orthorhombic TiTcGe₂F₁₂ (Ibam), (321) surface plane, from the bulk band edges
functional: ML-HSE06
ionisation energy: 8.37 eV